Properties predicted by machine learning for possibly hypothetical materials (not calculations):

Within ML-r2SCAN+U and HSE06, MnSn(PO₄)₂ [P2₁/m, #11] is found to have an optical permittivity ε_opt of 2.85. Mg4Rh5In [P1] was studied in ML-r2SCAN, where its ωp equals 5.06 eV. Within ML-r2SCAN+rVV10 with HSE06 band edges, a P6₃/mmc InGaO₃(0001)/P6₃/mmc MoTe₂(0001) heterostructure is found to have a VBM of InGaO₃ relative to MoTe₂ of -2.97 eV. Within ML-r2SCAN, amorphous 96.4HfO₂-3.6Sc₂O₃ (mol%) (remark: a learned potential made the glass) is found to have a zero-frequency dielectric constant of 19.3. Mg6AuRu2 [P-3m1] was studied in ML-r2SCAN, where its predicted bandgap energy equals 0.00 eV. Within an ML model of a dielectric-dependent hybrid+SOC, PbZrO3/BaHf0.75Sn0.25O3 on KNbO3(001) (remark: this method failed a lab check) is found to have a VBM of PbZrO₃ relative to BaHf₀.₇₅Sn₀.₂₅O₃ of 1.22 eV. HfO₂ with a largely disordered La₃Cu metal gate was studied in ML-r2SCAN (remark: a learned potential made the glass; this method failed a lab check), where its effective workfunction Φ_eff equals 3.33 eV. I4/mmm TaNi2(001) on I41/amd In2S3(001) was studied in ML-r2SCAN+rVV10 with HSE06 band edges (remark: this method failed a lab check), where its Ec − EF at the interface equals 0.03 eV. the Sc₂Si₂O₇(110)/V(110) interface was studied in ML-r2SCAN+rVV10 (remark: this method failed a lab check), where its W_sep equals 1.94 J m-2. Within ML-r2SCAN+rVV10, the Sr-terminated SrVO₃(001)/Bi(0001) interface (remark: this method failed a lab check) is found to have a W_sep of 0.57 J m-2. Within ML-r2SCAN+rVV10, BaCaAu [Pbca, #61] is found to have a predicted bandgap energy of 0.00 eV. Germanium incorporated on the sulfur sublattice (Ge_{S}) in CuSCN [R3m, #160] was studied in ML-HSE06 (remark: further charges may be stable), where its transition level ε(-/0) measured from the VBM equals 1.58 eV. ScRh3 on AlN(10-10) was studied in ML-r2SCAN with HSE06 band edges (remark: this method failed a lab check), where its Ec − EF at the interface equals 2.80 eV. Within ML-r2SCAN+rVV10, NaCa₃Sb₂H [Immm, #71] is found to have an effective mass (holes) of 0.48 m0. Ba₂Sc₂Cr₁₀N₁₃ [P-6m2, #187] was studied in ML-r2SCAN, where its ωp equals 1.55 eV. Th₂CoC [Cmcm, #63] was studied in ML-r2SCAN, where its ρ(300 K) equals 44.4 uOhm cm. Within ML-r2SCAN+rVV10 with HSE06 band edges, fluorine incorporated on the sulfur sublattice (F_{S}) in Cs₂MgS₂ [Ibam, #72] (remark: further charges may be stable) is found to have a transition level ε(-/0) measured from the VBM of 3.49 eV. Sc₄Rh₂In₅ [P2/m, #10] was studied in ML-r2SCAN, where its ωp equals 3.93 eV. P2N7H12Br [P-1] was studied in ML-TASK, where its predicted bandgap energy equals 6.41 eV. the LaAlO₃(10−14)/Pb(111) interface was studied in ML-r2SCAN+rVV10 (remark: this method failed a lab check), where its W_sep equals 0.52 J m-2. Within ML-r2SCAN with HSE06 band edges, phosphorus incorporated on the barium sublattice (P_{Ba}) in BaAuGaSe₃ [P4/mcc, #124] (under the most favorable growth conditions for the defect) (remark: further charges may be stable) is found to have a formation energy for EF in the middle of the band gap of 1.97 eV. Within ML-r2SCAN+rVV10, Sn₅Te₄ [P-31m, #162] is found to have a formation energy per atom of -0.18 eV/atom. CsSn7Se14 [P-3] was studied in ML-r2SCAN+rVV10 (remark: without LO-TO splitting), where its maximum zone-center phonon frequency (no LO-TO splitting) equals 243 cm-1. Within ML-r2SCAN, MnNi₂ (001) [Pmm2, #25] is found to have a γ_surf of 2.18 J m-2.